a-Si0.6Ti0.4O2 by ML-hybrid DFT (HSE06) (remark: a learned potential made the glass) → estimated bandgap energy with band tails included 4.6 eV
La0.56Si0.39Ta0.05O1.74 glass by ML-hybrid DFT (HSE06) (remark: a learned potential made the glass) → estimated bandgap energy with band tails included 5.5 eV